Estimates from a network trained on simulations for known or invented materials

formula  symmetry  functional  surface energy [J/m²]
Ag₃GaSiO₅(101) surface  P4/n  ML-DFT-r2SCAN  0.68
Sc₂SbTe₃(011̄1) surface  P3m1  ML-r²SCAN+rVV10  0.46